Learned estimates of DFT results for real and hypothetical materials

Within ML-r2SCAN, the (001) Al6 As8 Bi2 Sc17 Ti8 surface (P4/nmm) is found to have an adsorption energy of S by r2SCAN of -1.38 eV. the (111) Cs1 Ga1 O2 surface (Fd-3m) was studied in ML-r2SCAN, where its adsorption energy of H by r2SCAN equals -0.92 eV.